Machine-learning estimates, not calculations

According to estimated HSE06, Ba on Hf's site next to Cd on Hf's site in monoclinic HfO2 (P21/c) (remark: shallow levels aren't counted) has a transition level below conduction band (-1/-2) of 4.53 eV. According to surrogate HSE06, beryllium at the gallium position neighboring yttrium at the gallium position in wurtzite GaN (P63mc) has a binding energy (positive if they attract) (Fermi level at the valence band's top) of 0.36 eV. According to estimated HSE06, gallium at the aluminum position neighboring selenium at the oxygen position in alpha-Al2O3 (R-3c) has a binding energy (positive if they attract) (between neutral defects) of 0.27 eV. According to ML-predicted HSE06, substitutional zinc neighboring interstitial manganese in diamond cubic Si (Fd-3m) (remark: shallow levels aren't counted) has a transition level below conduction band (0/-1) of 0.01 eV.